Estimated by a model fitted to DFT

## 4H-SiC in P63mc, B substituting for C immediately neighbouring Mg at a site normally held by Si
surrogate HSE06 results
remark: shallow levels aren't counted
transition level above valence band (0/-1): 0.86 eV

## monoclinic ZrO2, Ta-on-Zr substitution adjacent to Sr substituting for Zr
estimated HSE06 results
remark: shallow levels aren't counted
energy of the -1/-2 transition above the valence band top: 4.95 eV

## silicon, complex of interstitial Na and an extra F atom between lattice sites at nearest-neighbour separation
estimated HSE06 results
reaction energy gain for F_i(+1) + Na_i(+1) → F_i–Na_i(+2): -0.15 eV

## wurtzite GaN, C_N-Sr_Ga complex
surrogate HSE06 results
charge-conserving binding energy for C_N(+1) + Sr_Ga(+1) → C_N–Sr_Ga(+2): 2.09 eV

## monoclinic HfO2, Al at a Hf site next to Be on the Hf site
ML-predicted HSE06 results
binding energy evaluated at the host's own trapped hole's level: 0.89 eV

## wurtzite AlN, Fe on Al's site next to Te on N's site
estimated HSE06 results
binding energy associated with Fe_Al(-1) + Te_N(+1) → Fe_Al–Te_N(0): 1.39 eV